Estimates, from a fitted model

Columns: ML-estimated E_g [electron-volts]; ML-estimated volume per atom [Å³]; ML-estimated Debye temperature Θ_D [kelvin]; ML-estimated shear modulus [GPa]; ML-estimated incompressibility [GPa]
LaTa$_{0.85}$P$_{0.15}$O$_2$N (No. 74) 2.28, 13.92, 405, 90, 159
As$_2$Te$_2$S 0.89, 26.1, 206, 20.4, 37.9
K$_2$Zn$_2$Se$_3$ 2.94, 27.0, 217, 15.1, 29.6
Hg2ZnSe3 0.55, 26.3, 173, 18.8, 56
Mn0.06Zn0.94F2 7.41, 11.70, 411, 37.3, 104
Li$_5$CoInCl$_{10}$ 3.25, 20.5, 265, 12.5, 26.0
AgGaSnS$_4$ 2.35, 23.5, 230, 18.3, 36.4
AlAs$_{0.18}$Sb$_{0.82}$ 1.59, 27.7, 306, 32.6, 60
Al$_2$ZnSnS$_6$ 2.76, 21.9, 297, 21.4, 40.5
Gd2BrCN3 3.42, 17.82, 261, 26.5, 78
Ag$_2$GeHgTe$_4$ 0.39, 30.8, 151, 13.8, 42.4
Y$_6$Ga$_{32}$S$_{21}$ 1.30, 20.5, 300, 32.9, 60
Mg$_{0.02}$Be$_{1.98}$SiO$_4$ 8.48, 8.83, 936, 99, 206
Ca$_{0.24}$Ba$_{2.76}$MgTa$_2$O$_9$ 4.31, 13.60, 427, 86, 142
CsTb$_2$AgSe$_4$ 1.73, 28.1, 197, 23.3, 45.5
Ga$_{1.92}$In$_{0.08}$S$_3$ 3.04, 21.7, 303, 24.3, 45.8
Al0.78Ga0.22N 5.27, 10.65, 841, 124, 204
KSrC0.25Pb0.75O3F 3.11, 17.12, 284, 25.4, 61
AlSb$_2$S$_4$Cl 1.91, 24.2, 225, 14.9, 26.2
CsLu$_7$Te$_{11}$ 1.05, 34.4, 162, 19.3, 33.5
Cd$_3$IS$_{0.0119}$O$_{0.3841}$ 1.45, 26.5, 133, 12.9, 35.1
NdAl3La3.85Pr0.15O12 5.77, 12.35, 493, 88, 166
Sm$_2$PbS$_5$ 1.57, 22.6, 250, 33.9, 66
ZnMg$_{0.4}$Cd$_{0.6}$S$_2$ 3.33, 21.7, 292, 24.1, 68
Tb(GaS$_2$)$_3$ 2.73, 21.4, 292, 27.2, 56
Cs$_2$SnBr$_{5.75}$I$_{0.25}$ 2.71, 36.2, 116, 6.0, 11.1
In$_{0.98}$Pr$_{0.02}$Ag$_{1.75}$Gd$_{5.75}$S$_{11}$ 2.30, 22.2, 259, 31.9, 74
CsCu$_2$BiSe$_3$ 0.93, 26.7, 163, 14.5, 27.8
Rb$_2$Li$_2$HgBi$_2$O$_6$ 2.88, 17.93, 203, 16.7, 33.9
CaNb$_2$V$_2$O$_{11}$ 2.23, 14.15, 440, 39.4, 79
Er4TiS2Se2O4 0.66, 17.78, 297, 45.3, 93
CaCl1.5Br0.5 7.13, 29.1, 229, 11.6, 23.3